A fitted model's guesses for materials that may not exist

When P-3m1 SnS2(0001)/R-3 CaPtF6(11-20) is calculated with ML-r2SCAN+rVV10 with HSE06 band edges, the valence band offset Ev(film) − Ev(substrate) is 1.95 eV.

We ran ML-r²SCAN on ThZrMn18Fe20 in I-4m2, #119 and found that its shear modulus is 69 GPa.

We ran ML-r²SCAN on the interface between CoOs and amorphous SiO2 (remark: a learned potential made the glass; this method failed a lab check) and found that its effective workfunction Φ_eff is 4.52 eV.

We ran ML-HSE on NaSrSnTaO6 in P2_1, #4 and found that its estimated bandgap energy is 5.57 eV.

When amorphous Mn69Al22Y9 oxide is calculated with ML-r²SCAN (remark: a learned potential made the glass), the estimated gap with tail states is 2.32 eV.

When a-SiO2/(Mg,Pm)Ox/a-HfO2 (Mg:Pm = 50:50 in the interlayer) is calculated with ML-r²SCAN (remark: a learned potential made the glass; this method failed a lab check; the HfO2 is largely crystalline), the Vt shift is -0.460 V.

When monolayer Sb2Te3 on NiTe2 is calculated with ML-r2SCAN+rVV10 with HSE06 band edges (remark: this method failed a lab check), the barrier height ΦBn is 0.04 eV.

We ran ML-r²SCAN on LaPd2Ga2(101) in P4/nmm, #129 and found that its γ_surf is 1.22 J/m^2.

When a-(Al2O3)0.6(K2O)0.25(Y2O3)0.15 is calculated with ML-r2SCAN+rVV10 (remark: a learned potential made the glass), the formation energy E_f is -3.13 eV atom⁻¹.

We ran ML-r2SCAN+rVV10 with HSE06 band edges on I4_1/amd YPO4(100) contacted by Pnma Ni2Si(101) (remark: this method failed a lab check) and found that its barrier height ΦBn is 3.44 eV.

We ran ML-r2SCAN+rVV10 on MnGa5As4Se3S3 in Pc, #7 and found that its estimated bandgap energy is 0.50 eV.

When a Si dopant on a Sb site (Si_Sb) in ZnSb in Pbca, #61 is calculated with ML-HSE (remark: further charges may be stable), the E(0/-1) - E_VBM is 0.00 eV.

When Cs8LiSnSe3Br23 in Fm-3m is calculated with ML-r2SCAN+rVV10, the effective mass of a hole (m*h) is 2.26 mₑ.

When the P4_2/mnm RuO2(100)/P2_1/c La2SiO5(100) interface is calculated with ML-r2SCAN+rVV10 (remark: this method failed a lab check), the work of separation is 0.93 J/m^2.

We ran ML-r²SCAN on Ga2Mo3O12(211) in Pbcn, #60 and found that its VBM depth below vacuum is 8.28 eV.

When HgZnInSbTe2 in Pc, #7 is calculated with ML-r²SCAN, the optical dielectric constant calculated with r2SCAN is 11.9.

When WO3N2H4 in P3221 is calculated with ML-r2SCAN+U+rVV10, the shear modulus is 21.3 GPa.

We ran ML-r²SCAN on Mg2HBr3 in Amm2, #38 and found that its CBM effective mass is 0.46 mₑ.

When the (130) surface of Ba3Sc(SiO3)F7 in Cmcm (from the bulk band edges) is calculated with ML-r²SCAN, the VBM depth below vacuum is 6.03 eV.

When the interface between ScFe and amorphous HfO2 is calculated with ML-r²SCAN (remark: a learned potential made the glass; this method failed a lab check), the effective workfunction Φ_eff is 3.33 eV.

When a-Sn0.59Ti0.32Ca0.09O1.51N0.27 is calculated with ML-r²SCAN (remark: a learned potential made the glass), the εs is 21.0.

We ran ML-r²SCAN on ThNBr(001) in P4/nmm, #129 and found that its VBM depth below vacuum is 6.31 eV.

When F-43m BeS(110) contacted by P6_3mc Ru7B3(11-20), coincidence cell 2 is calculated with ML-r2SCAN+rVV10 with HSE06 band edges (remark: this method failed a lab check), the barrier height ΦBn is 1.77 eV.

We ran ML-HSE on Na3PO3S in R3c, #161 and found that its estimated bandgap energy is 5.36 eV.